Estimates, from a fitted model

For each compound: ML-estimated shear modulus G [GPa]; ML-estimated characteristic Debye temperature [K]; ML-estimated formation enthalpy [eV/atom]; ML-estimated thermal conductivity [W/(m K)]; ML-estimated Young's modulus E [GPa]
CsZn2F5 | 22.2 283 -2.77 1.63 57
Gd0.2Er0.8Si1.67 | 56 363 -0.67 11.9 138
Gd2Ga2NiO7 | 72 458 -2.77 3.07 186
Ce2Zr2Se7 | 29.2 234 -1.82 0.78 75
ZnZrSb2Pd2 | 38.1 250 -0.71 2.32 103
MoTiV | 56 375 -0.11 23.8 152
Ba3Yb2Si3O12 [Ia-3d] | 56 410 -3.52 3.60 147
GdSb0.01Ta0.99O4 | 75 413 -3.54 3.81 189
BaAl2S4 | 21.3 291 -1.81 1.95 53
Sr3Nd2Ti8O22 | 74 510 -3.45 1.43 195
orthorhombic K3Na2TiAs3 [Cmce] | 12.3 224 -0.70 1.37 30.6
tetragonal Tm12Fe1.84Pb3.16 [I4/mmm] | 32.9 200 -0.42 1.06 84
Nb2Si | 115 484 -0.61 27.5 295
HfBr2.6163Cl0.6137 | 9.1 134 -1.66 1.56 24.4
GeC | 164 741 0.12 536 368
Br2O5 | 11.4 222 0.03 2.19 28.3
Fe3AlC | 93 495 -0.16 9.0 238
Gd2SrFe2O7 | 73 440 -2.90 3.47 186
Lu2Ni1.602Fe0.178Al | 45.6 270 -0.51 14.7 122
Ga0.15Cu2Ge0.85Se3 | 22.3 243 -0.32 1.60 57
Sr4Al2C3S13 | 16.3 272 -1.25 1.02 40.6
cubic NaGaTiO4 [Fd-3m] | 53 530 -2.67 2.67 141
Lu8CrO15 | 67 381 -3.54 3.20 179
Nb3Ge2 | 100 432 -0.51 14.4 258
V6AlSiGa4 | 90 492 -0.37 3.97 220
Li2OsNi2 | 47.5 313 -0.02 52 123
Zn3N | 44.6 321 0.02 19.2 112
BaBeAg2Te3 | 16.9 170 -0.74 0.56 43.3
VWN | 170 511 -0.65 30.0 423
P2W3C15O15 | 11.9 263 -0.81 4.61 30.7